These calculated values have been blurred a little, so none is exact

With approximate HSE06, we obtain for the Mg(Hf)–Ca(Hf) pair in m-HfO2 (remark: the host may rearrange around Ca_Hf–Mg_Hf(0); the host may rearrange around Ca_Hf(0)) a complex binding energy (Ca(Hf)^{0} + Mg(Hf)^{0} -> (Ca(Hf)-Mg(Hf))^{0}, isolated defects minus complex) of 1.55 eV. Calculations on the P(Si)–N(C) pair in 3C-SiC with approximate HSE06 yield a complex binding energy (Fermi level at the valence band maximum, isolated defects minus complex) of -1.12 eV.